Mg5PtPd4 (space group P4/mmm) by ML-r²SCAN => elastic stiffness C33 132 GPa